Surrogate-model predictions

R-3m PtTe(0001) on Pm-3n V3Sn(100) was studied in ML-predicted r2SCAN+rVV10, where its work of separation W_sep equals 2 J m-2.
Within ML-predicted r2SCAN+rVV10, a cubic TiRu(100)/tetragonal CsN3(110) stack (remark: this method failed a lab check: work of separation) is found to have a work of separation W_sep of 0.6 J m-2.